Formula	Functional	Remark	n-type SBH [eV]
ScPt₃(110) deposited on hexagonal GaN(112̄0), coincidence cell 2	ML-r2SCAN+rVV10 with HSE06 band edges	this method failed a lab check	1.33
Ni₃Ge(100) deposited on BaBiO₃(111)	ML-r2SCAN+rVV10 with HSE06 band edges	this method failed a lab check	-0.20
Nb₅Ge₃(110) deposited on BaSiO₃(001)	ML-r2SCAN+rVV10 with HSE06 band edges	this method failed a lab check	1.11
Pnma TiSi(001) on Pnma SrTa2O6(101)	ML-r2SCAN+rVV10 with HSE06 band edges	this method failed a lab check	0.59
Pt(111) deposited on CaGe₂O₅(101̄)	ML-r2SCAN+rVV10 with HSE06 band edges	this method failed a lab check	2.00
YPt₃(111) deposited on SrAu₂O₄(112)	ML-r2SCAN+rVV10 with HSE06 band edges	this method failed a lab check	1.30
PtSi(101) deposited on SiC(110) (F4̄3m)	ML-r2SCAN+rVV10 with HSE06 band edges	this method failed a lab check	0.71
NiSi(001) deposited on rhombohedral CuAlO₂(011̄2)	ML-r2SCAN+rVV10 with HSE06 band edges	this method failed a lab check	1.42
Y₄C₅(100) deposited on Ge(100)	ML-r2SCAN+rVV10 with HSE06 band edges	this method failed a lab check	0.59
Cu(111) deposited on cubic GeTe(111)	ML-r2SCAN+rVV10 with HSE06 band edges	this method failed a lab check	0.22
Cu₁₅Si₄(110) deposited on As₂Se₃(010)	ML-r2SCAN+rVV10 with HSE06 band edges	this method failed a lab check	1.06
fcc Co(100) deposited on Si₃Ge(112) [diamond structure (110)]	ML-r2SCAN+rVV10 with HSE06 band edges	this method failed a lab check	0.48
TaN(101̄1) (P6̄m2) deposited on Si₂N₂O(110)	ML-r2SCAN+rVV10 with HSE06 band edges	this method failed a lab check	3.35
Fddd TiGe2(010) on P-3m1 Mg3Sb2(10-11), fit 2	ML-r2SCAN+rVV10 with HSE06 band edges	this method failed a lab check	0.27
TbTe(100) deposited on CuNbO₃(021)	ML-r2SCAN+rVV10 with HSE06 band edges	this method failed a lab check; 4f levels left out	0.25
NbSi₂(0001) deposited on FeSe₂(010)	ML-r2SCAN+rVV10 with HSE06 band edges	this method failed a lab check	1.22
Fm-3m LaSb(100) on Fm-3m CdO(100), fit 2	ML-r2SCAN+rVV10 with HSE06 band edges	this method failed a lab check	-0.88
Rh(111) deposited on GaF₃(101̄1), coincidence cell 2	ML-r2SCAN+rVV10 with HSE06 band edges	this method failed a lab check	2.26
TaAs(001) deposited on c-BN(110)	ML-r2SCAN+rVV10 with HSE06 band edges	this method failed a lab check	3.27
Ni₂Si(101) deposited on Li₂O(111)	ML-r2SCAN+rVV10 with HSE06 band edges	this method failed a lab check	4.01
RuO₂(100) deposited on CaZn₂As₂(101̄1), coincidence cell 3	ML-r2SCAN+rVV10 with HSE06 band edges	this method failed a lab check	1.32
Cu(111) deposited on SiO₂(101) (P4₁2₁2)	ML-r2SCAN+rVV10 with HSE06 band edges	this method failed a lab check	3.31
TaRu(101) deposited on Ge₄As₂Te₇(0001)	ML-r2SCAN+rVV10 with HSE06 band edges	this method failed a lab check	0.08
TmMg(110) deposited on GaP(110)	ML-r2SCAN+rVV10 with HSE06 band edges	this method failed a lab check; 4f levels left out	1.01